Estimates, from a fitted model

For each compound: ML-estimated bandgap [eV]; ML-estimated highest phonon frequency [cm⁻¹]; ML-estimated heat conductivity [W/(m K)]; ML-estimated Young modulus [gigapascals]
LaFe3O7 = 1.02 723 3.11 156
YTa6FeAsO16 = 1.82 897 2.07 184
Cd3KHClO2 = 2.68 1470 1.41 41.7
TaAlS4 = 1.71 485 2.65 57
Ba0.2Sr1.8ZnWO6 = 3.65 846 2.37 144
Sr0.9Ba0.1S2 [C2/c] = 2.61 448 1.68 59
CdSn0.99Si0.01P2 = 1.20 369 6.7 78
CsSn0.52W1.48O6 = 3.60 980 1.49 84